monoclinic Ga₂AlAsTe₃ [Pc] by ML-r²SCAN+rVV10 => average electron effective mass 0.239 m₀
C17H13Cl2VO4 [P-1] by ML-r²SCAN+rVV10 => average electron effective mass 18.2 m₀
triclinic ordered NdMo₀.₅W₀.₅BrO₄ [P-1] by ML-r2SCAN => average electron effective mass 3.8 m₀
triclinic La₂Gd₂Mg₆H₉C₁₂S₉ [P-1] by ML-r²SCAN+rVV10 => average electron effective mass 7.6 m₀